| Compound | Symmetry | Functional | Bulk over shear modulus |
|---|---|---|---|
| Ba8As3Te3 | R3 | ML-DFT (r2SCAN) | 2.05 |